Estimates, from a fitted model

Columns: ML-estimated bulk modulus [GPa]; ML-estimated volume per atom [Å^3]; ML-estimated Debye temperature [K]; ML-estimated melting temperature T_m [K]
Ge0.15Pd0.85Te2 (P-3m1) = 62 24.5 200 1000
O2In = 187 11.99 430 1800
PdP (P-6m2) = 137 15.40 290 1200
ZrZn2Ag2O5 = 122 13.03 330 1500
RhC = 253 10.34 460 1700
Dy2Si5Ru3 = 164 15.88 400 2000
MgS2 = 68 18.75 450 1300
GaH3 = 8.8 13.24 260 230
Ba2Co12P7 = 145 13.45 430 1600
NdRh4Ag = 163 17.09 280 1700
K1.6Na0.4MgC2O6 = 55 12.22 450 1000
Na0.968Ca0.03Al0.97Mg0.032Si2O6 = 136 10.08 770 1700
MgTiF6 = 41.0 13.93 480 1200
CsLaCdSe3 (Cmcm, No. 63) = 21.6 33.2 160 1400
Mg0.66Co0.34MoO4 = 70 13.76 400 1400
Fe0.1Cu1.9SiO4 = 111 10.93 480 1400